Rough figures, taken from calculations and perturbed at random.

Next is the S-doped Cu Σ27(115) grain boundary (open substitutional site, 2× cell), where approximate r²SCAN (Ansatz, on a learned potential's structure, mesh ang: 45) puts the segregation energy per defect at -0.8 eV.
In approximate DFT (r2SCAN), the segregation energy per defect associated with the second variant of the Σ13(320) copper grain boundary with oxygen occupying interstitial position 1 is -1.17 eV.
This section concerns a Σ9(114) grain boundary in Cu with S in hole 1 and C for its roomy atom, whose segregation energy per defect in approximate DFT (r2SCAN) is about 0.01 eV.
With approximate LDA (Quantum ESPRESSO, on a learned potential's structure), the segregation energy per defect for a Σ11(113) grain boundary in Ir with H in hole 1 and H in hole 2 and Si for its roomy atom and Si for its tight atom, in a 2-fold cell is -0.3 eV.
For the segregation energy per defect for the N-segregated Σ5(310) boundary in Cu (interstitial position 1), the approximate r²SCAN (Ansatz, relaxing) value is -0.47 eV.
